Estimates from a network trained on simulations (not simulated directly):

## PbS (110)/orthorhombic BaTiO$_{3}$ (010) junction
ML-r2SCAN+rVV10 with HSE06 band edges results
VBO (PbS relative to BaTiO$_{3}$): 2.52 eV

## hexagonal Mn$_{2}$CP(10$\bar{1}$2) surface [#194]
ML-r2SCAN+rVV10 results
vacuum work function: 4.29 eV

## HfRh$_{3}$–AlGaN$_{2}$ (000$\bar{1}$) interface
ML-r2SCAN with HSE06 band edges results
remark: this method failed a lab check
n-type Schottky barrier: 2.02 eV

## NiAl (110)/InGaAs$_{2}$ (100) [zincblende (110)]
ML-r2SCAN+rVV10 results
remark: this method failed a lab check
work of separation per unit area: 1.46 J/m^2

## cubic GeAl(210) surface [#198]
ML-PBEsol results
vacuum work function: 4.43 eV

## RbErS$_{2}$ (10$\bar{1}$1)/BaO (100) junction
ML-r2SCAN+rVV10 with HSE06 band edges results
remark: 4f levels left out
VBO (RbErS$_{2}$ relative to BaO): -1.29 eV

## cubic GaN (100) contacted by RhSi (111)
ML-r2SCAN+rVV10 with HSE06 band edges results
remark: this method failed a lab check
n-type Schottky barrier: 0.97 eV

## cubic ordered Hg$_{0.125}$Zn$_{0.875}$Te [#216], Vac$_\text{Zn}$ migration, ion charge: 2, path: the easiest
ML-r2SCAN+rVV10 on a learned potential's paths results
activation barrier for hopping: 1.30 eV

## triclinic AgInCr$_{2}$O$_{8}$·2H$_{2}$O [#2]
ML-r2SCAN results
ΔE$_{f}$: -1.44 eV per atom

## tetragonal BaSnTeSe(001) surface [#129]
ML-r2SCAN results
VBM depth below vacuum: 4.54 eV

## tetragonal Mg$_{2}$CdSn$_{2}$Te$_{5}$ [#119]
ML-HSE06 results
estimated VBM–CBM gap: 0.69 eV

## monoclinic Zn$_{3}$HgGe$_{4}$N$_{8}$ [#4]
ML-HSE06 results
ΔE$_{f}$: -0.07 eV per atom

## amorphous ZrO$_{2}$ with a Ni$_{3}$Ru metal gate
ML-r2SCAN results
remark: a learned potential made the glass; this method failed a lab check
effective work function: 4.41 eV

## amorphous ZrO$_{2}$ with a largely disordered ScMo metal gate, interfacial oxygen 2 nm⁻²
ML-r2SCAN results
remark: a learned potential made the glass
unrelaxed work of adhesion: 4.71 J/m^2

## amorphous Y0.8Hf0.2O1.6 on Ge
ML-r2SCAN with hybrid band edges results
remark: a learned potential made the glass; this method failed a lab check
ΔE$_{c}$ (Y$_{0.8}$Hf$_{0.2}$O$_{1.6}$ relative to Ge): 2.58 eV

## rhombohedral KYHf$_{3}$CN$_{4}$(11$\bar{2}$0) surface [#160]
ML-r2SCAN results
VBM depth below vacuum: 3.07 eV